Surrogate-model predictions

Li2S(111)/CaZn2P2(0001)
functional: ML-r2SCAN+rVV10
interface separation energy: 1.1 J m-2

Fm-3m ZrC(100) on Im-3m Ir3Ge7(100)
functional: ML-r2SCAN+rVV10
interface separation energy: 2.2 J m-2